Values estimated by a neural network for possibly hypothetical materials.

[ML-r2SCAN] LaSn2Ge2P9 in R-3c: static dielectric constant κ = 19.0
[ML-r2SCAN] Mn16Zn16OTe31 in Cmm2: predicted VBM–CBM gap = 1.32 eV